Within ML-r2SCAN+rVV10, a trigonal MgO2H2(0001)/tetragonal Ta2Ni(101) junction (remark: this method failed a lab check) is found to have a work of separation of 1.39 J/m^2. Within ML-r²SCAN, AuGa in Cmcm is found to have a plasma energy ħω_p of 7.24 eV. Within ML-r2SCAN+rVV10 with HSE06 band edges, tetragonal LaOF(001) deposited on tetragonal SrS2(112) is found to have a valence-band offset (LaOF minus SrS2) of -2.45 eV. Within ML-r²SCAN, Sr2SiS4 in Pmm2 (remark: without LO-TO splitting) is found to have a highest-frequency Γ mode without LO–TO splitting of 556 cm-1. Within ML-r2SCAN+rVV10, monolayer arsenene on CuZn(110) is found to have a work per unit area to rigidly separate the interface of 0.86 J/m^2. a stack of two BaPSe3 monolayers was studied in ML-r2SCAN+rVV10 (remark: this method failed a lab check), where its work of separation equals 0.252 J/m^2. Within ML-r2SCAN+rVV10, a film of Be(0001) on polar orthorhombic hafnia-type ZrO2(100) (remark: this method failed a lab check) is found to have a work of separation of 1.28 J/m^2. the LaKO2(0001) surface in P63/mmc was studied in ML-r²SCAN, where its ionization potential equals 1.95 eV.